Surrogate-model predictions

surrogate DFT-HSE06 predicts that the Ge–P complex (Ge_Si–P_Si) in α-quartz silicon dioxide (P3221, #154) has a binding energy for neutral defects (energy released on pairing) of 0.66 eV. ML-predicted DFT-HSE06 gives Ga on N's site next to W on Al's site in wurtzite AlN (P63mc) a binding energy for Ga_N•• + W_Al••• -> (Ga_N–W_Al)••••• (energy released on pairing) of -1.26 eV. ML-estimated DFT-r2SCAN predicts that F_i diffusion in 3C-carborundum (F-43m, #216) (1+ charge state) has a migration barrier of 2.4 eV. ML-predicted DFT-HSE06 predicts that the Si–O complex (Si_O–O_i) in baddeleyite-type hafnium dioxide (remark: shallow levels aren't counted) has a (+6/+4) level relative to the valence band maximum of 0.8 eV. surrogate DFT-r2SCAN gives Zn migration by the vacancy mechanism in TiN (Fm-3m) (rock-salt, on N's site, paired with a vacancy of N) a migration barrier of 3.5 eV. ML-DFT-r2SCAN gives K_i diffusion in fluorite-type calcium difluoride (Fm-3m, #225) (1+ charge state) a migration barrier of 2 eV. estimated DFT-HSE06 predicts that the Bi–Co complex (Bi_Si–Co_i) in diamond cubic elemental silicon (Fd-3m, #227) has a binding energy for Bi_Si• + Co_i× -> (Bi_Si–Co_i)• (energy released on pairing) of -0.03 eV. ML-DFT-HSE06 gives Ga migration by the interstitial mechanism in TiO2 (I41/amd) (anatase, charge +1) a migration barrier of 1.03 eV. surrogate DFT-r2SCAN gives As migration by the vacancy mechanism in Y2O3 (Ia-3) (bixbyite, on O's site, paired with a vacancy of O, charge +3) a migration barrier of 1.91 eV. ML-estimated DFT-r2SCAN predicts that Se_i diffusion in ordered zinc-blende Si0.5Ge0.5 (F-43m, #216) (2+ charge state) has a migration barrier of 1.45 eV. surrogate DFT-HSE06 gives Li on Zn's site next to Sb on Zn's site in wurtzite ZnO (P63mc) (remark: shallow levels aren't counted) a (+2/+1) level relative to the valence band maximum of 1.98 eV. ML-estimated DFT-HSE06 predicts that Ba on the Al site adjacent to the vanadium interstitial in alpha-aluminium oxide (remark: shallow levels aren't counted) has a (-1/-2) level's depth below the conduction band minimum of 0.41 eV.